yttrium scandate (YScO₃) (#73), oxygen-site chlorine; ML-DFT-HSE06 (remark: further charges may be stable); transition level above valence band (0/-1) 5.16 eV